Surrogate-model predictions

According to surrogate r²SCAN+rVV10, R-3m PdCoO2(01-12) on P-62m NaO(10-10) (remark: this method failed a lab check: work of separation) has a separation work of 1.61 J m-2.